Surrogate-model predictions

Calculations on the Mg_Zr-Ni_i pair in monoclinic ZrO2 with estimated HSE06 yield a fixed-charge binding energy (q = 0) of 1.7 eV.
With ML-estimated HSE06, we obtain for one N atom in place of a host O atom paired with the Fe_Al substitutional defect at nearest-neighbour distance in α-Al2O3 (remark: shallow levels aren't counted) a thermodynamic -2/-3 level above the valence band of 8.08 eV.
Calculations on Li at a site normally held by Ga in the first coordination shell of Y at a site normally held by Ga in wurtzite GaN with ML-HSE06 yield a binding energy associated with Li_Ga(-1) + Y_Ga(0) → Li_Ga–Y_Ga(-1) of 0.24 eV.
Calculations on interstitial N next to a single Li interstitial in monoclinic HfO2 with estimated HSE06 (remark: shallow levels aren't counted) yield a location of ε(+2/0) above the valence band edge of 2.24 eV.
With ML-estimated HSE06, we obtain for the nearest-neighbour configuration of the Al_Si substitutional defect and N occupying one O site in α-quartz SiO2 a binding energy associated with Al_Si(0) + N_O(0) → Al_Si–N_O(0) of 1.55 eV.
With ML-predicted HSE06, we obtain for the Ta-on-Zn substitution and substitutional In on the Zn site side by side in wurtzite ZnO a binding energy (positive if they attract) (Fermi level at the valence band's top) of -1.28 eV.
Calculations on the Mg_Al-N_i pair in wurtzite AlN with ML-HSE06 yield a E_B (neutral) of 2.57 eV.
With ML-HSE06, we obtain for Mo migration by the vacancy mechanism in SiC [F-43m] (3C, on Si's site, paired with a vacancy of Si, charge +1) an activation energy for migration of 5.84 eV.
With ML-predicted HSE06, we obtain for the 1NN complex of one Al atom in place of a host Ti atom with In substituting for Ti in rutile TiO2 [P42/mnm] a binding energy associated with Al_Ti(+1) + In_Ti(-1) → Al_Ti–In_Ti(0) of 0.54 eV.
With ML-estimated HSE06, we obtain for the Na_i defect with a vacancy left by a missing O atom as its nearest neighbour in HfZrO4 [Pc] (an ordered alloy) a fixed-charge binding energy for v_O(-2) + Na_i(0) → v_O–Na_i(-2) of 1.22 eV.